All results below come from a machine-learned surrogate that estimates what the named method would give; none is a calculation or measurement. Some random noise has been added.

The short answer is that the estimated r2SCAN+rVV10 film-substrate work of separation (including relaxation, with the impurity remaining on the surface where it is more stable) for an interface holding F impurities at 8.2e14 cm⁻² between Ru(0001) and CrB-type TaB(111) (remark: this method has passed no lab check, and failed one on pairs that react) is 1.08 J/m2.
We report the estimated r2SCAN segregation energy (dopant energy at the best interface site minus that inside the semiconductor) for Nb at an interstitial site at an interface site in the Ru/Ge(001) stack (remark: an idealized interface) as -2.33 eV.
For a pair of adjacent defects in GaP comprising the Br_P substitutional defect and one Pt atom in an interstitial position, the defect-pair binding energy (all species neutral, positive for attraction) expected from estimated HSE06 is about 1.3 eV.
Estimated HSE06 puts the binding energy (cost of moving the two defects far apart, all species neutral) for one vanadium atom in place of a host Ge atom in the first coordination shell of the B_Ge substitutional defect in SiGe, ordered as zinc blende (the real alloy is random) at 0.9 eV.
If estimated HSE06 is used for a pair of adjacent defects in fluorite CaF2 comprising a single Cl atom replacing F and the Zr_i defect, the resulting neutral complex binding energy is about -0.04 eV.
The estimated HSE06 prediction for the pair binding energy of H on a host lattice site immediately neighbouring the Cl interstitial in Ge (remark: all defects neutral) is 2.33 eV.
The estimated HSE06 value of the pairing energy (isolated neutral defects minus neutral pair, positive if bound) for the first-neighbour pair formed by Mg occupying one Si site and a single Zn atom replacing Ge in SiGe, ordered as zinc blende (the real alloy is random) is about 0.8 eV.
The estimated r2SCAN+rVV10 work of separation (relaxed, with the impurity staying on whichever surface gives the lower energy) for TiN(001) on TaSi2(10-11) (C40 structure) with 9.9e14 Al atoms per square centimetre where the two meet (remark: this method has passed no lab check, and failed one on pairs that react) is about 1.34 J/m2.
Our estimated HSE06 estimate of the defect-pair binding energy for the nearest-neighbour pair of Mn occupying one Si site and W at an interstitial site in silicon (remark: all defects neutral) is 2.64 eV.
